Formula, Space group, Method, γ_surf [J/m²]
AlRh₃Fe₂(010) surface, "Cmmm, no. 65", ML-DFT-r2SCAN, 2.19
In₂₀GeIr₃(021) surface, "Cmmm, no. 65", ML-DFT-r2SCAN, 0.58